Values estimated by a neural network for known or invented materials (not simulated directly)

V2AlC on Si(001) by ML-r2SCAN with HSE06 band edges (remark: this method failed a lab check) => n-type Schottky barrier 0.41 eV
Ge0.8Mg0.2O1.8 on InGaP2 by ML-r2SCAN with hybrid band edges (remark: a learned potential made the glass; this method failed a lab check) => electron injection barrier 0.87 eV
In0.5625Ga0.4375As/In0.125Al0.5625Ga0.3125As0.4375Sb0.5625 on In0.375Al0.625As(001) by ML-HSE06 + SOC (remark: this method failed a lab check) => conduction band lineup (In0.125Al0.5625Ga0.3125As0.4375Sb0.5625 measured from In0.5625Ga0.4375As) 0.98 eV
Li6TaNbTe8 in P-4m2, tetragonal, fluorine substitutional on tellurium, under the most favorable growth conditions for the defect by ML-r2SCAN with HSE06 band edges (remark: further charges may be stable) => energy of defect formation with the Fermi level at the gap centre 2.10 eV
junction between In0.1875Al0.8125As0.6875P0.3125 and Zn0.25Mg0.75S0.6875Se0.3125 on GaP(001) by ML-HSE06 + SOC (remark: this method failed a lab check) => valence band lineup (In0.1875Al0.8125As0.6875P0.3125 measured from Zn0.25Mg0.75S0.6875Se0.3125) 1.58 eV
trigonal BaMg2As2(0001) with a hexagonal titanium silicon carbide (0001) overlayer by ML-r2SCAN+rVV10 with HSE06 band edges (remark: this method failed a lab check) => n-type Schottky barrier 0.01 eV
junction between β-Al0.75In0.5Ga0.75O3 and β-(LuxAl1−x)2O3 (x = 0.125) on β-Al0.25Ga1.75O3(001) by an ML model of a dielectric-dependent hybrid + SOC (remark: this method failed a lab check) => conduction band lineup (β-Lu0.25Al1.75O3 measured from β-Al0.75In0.5Ga0.75O3) 1.75 eV
AlAsPdPt8 in Pm, monoclinic by ML-r2SCAN => Drude plasma frequency 3.62 eV
Ca2LaTaO6 in Pc, monoclinic by ML-HSE06 => ε∞ 3.86
Mg3La on InGaAs2(110) by ML-r2SCAN with HSE06 band edges (remark: this method failed a lab check) => n-type Schottky barrier -0.17 eV
Ti3Ru5As4 in Pm, monoclinic by ML-r2SCAN => Drude plasma frequency 1.72 eV
NaTa3O8 in P21/c, monoclinic by ML-r2SCAN => ε∞ 4.54